Estimates for ideal, clean interfaces

- trigonal Sb2Te(0001)/hexagonal Pt2B(0001) junction: ML-r2SCAN+rVV10 work of separation 1.8 J/m²
- hcp Er(0001)/rhombohedral NaScO2(0001) junction: ML-r2SCAN+rVV10 (remark: this method failed a lab check: work of separation) work of separation 1 J/m²
- cubic V3Sn(110)/fcc Pd(100) junction: ML-r2SCAN+rVV10 work of separation 5.4 J/m²
- hexagonal Ti2GaC(0001)/orthorhombic SrSn(010) junction: ML-r2SCAN+rVV10 work of separation 1.8 J/m²
- α-Ti3AlC2(0001)/orthorhombic Al4CO4(110) junction: ML-r2SCAN+rVV10 (remark: this method failed a lab check: work of separation) work of separation 1.8 J/m²
- cubic Ti2C(100)/stannite Cu2CdGeTe4(001) junction: ML-r2SCAN+rVV10 (remark: this method failed a lab check: work of separation) work of separation 2.1 J/m²
- cubic CoGa(111)/α-W(110) junction: ML-r2SCAN+rVV10 work of separation 4.9 J/m²
- P-62m CaP(10-10) on P-421m BaSe3(101): ML-r2SCAN+rVV10 work of separation 1.2 J/m²
- I4/mcm Fe2B(211) on R-3m HgIn(01-12): ML-r2SCAN+rVV10 work of separation 2 J/m²
- cubic HfRu(110)/tetragonal HgCdTe2(001) [zincblende (100)] junction: ML-r2SCAN+rVV10 (remark: this method failed a lab check: work of separation) work of separation 1.8 J/m²
- tetragonal ZrSiS(001)/rock-salt KF(100) junction: ML-r2SCAN+rVV10 (remark: this method failed a lab check: work of separation) work of separation 0.2 J/m²
- rhombohedral Ca2AsI(10-11)/hexagonal BaAgP(0001) junction: ML-r2SCAN+rVV10 work of separation 0.8 J/m²